Estimates, from a fitted model

Table. ML-estimated band-gap energy [eV].
CeP0.85As0.15O4 = 4.0
AlNaS2 = 4.3
Sn0.1Ge0.9Se (Pnma) = 1.1
Cr0.1Bi0.9O2 = 2.3
La3.84O4Se4Sm0.16Ti (C2/m) = 0.47
Cd6CoP4 (P-6m2) = 0.64
LiNb2O4 = 0.51
Ag2GeMgTe4 = 1.1
Ba2O11Se2V2 (P21/m) = 3.1
LiS4ScSn (Imma) = 2.0
SnTe3Tl2 = 0.34
BiCs4In3Se7 = 1.9
Cs2SnTe3 = 1.4
Cl2Cu2V = 2.1
Cd0.5S0.68Se0.32Zn0.5 = 2.6
SeI4 = 1.2
GeIn2Na2Te6 = 1.5
Ba0.75Sr2.25MgTa2O9 = 4.4
Bi1.02Sb0.98Se3 (R-3m) = 0.41
La3.4Ce0.6FeSb2S10 = 1.0
Ag3SI0.9Br0.1 (R3) = 1.1
Ba0.9Ca0.1H2 (Pnma) = 3.5
K0.1Li0.9Ti2AlO6 = 3.9
Fe0.06Ni0.94C2N2 = 2.3
VBi0.43Ru0.57O4 = 1.1
SnH8O2F6 = 6.2
Sn0.79Sb4Te7Ge0.21 = 0.35
TlTe2 = 0.55
GeIn2PbSe6 = 1.6
Cs2Ge4MgSe8Te2 = 1.8
SnSe1.9O0.1 = 1.2
Bi0.9Nb0.1BrO = 2.4